Learned estimates of DFT results for materials that may not exist (not first-principles results)

When Cs₂Li₂SiO₄ (#2) is calculated with ML-hybrid DFT (HSE06), the electronic permittivity is 2.8.